{"formula": "cubic HfRhCu4", "sg": "Fm-3m, No. 225", "xc": "ML-r²SCAN", "ε_2 at 0.75 eV excluding the intraband (Drude) term": 56}
{"formula": "orthorhombic K3MnH7", "sg": "Imma, No. 74", "xc": "ML-r²SCAN", "electron density-of-states effective mass [m0]": 4}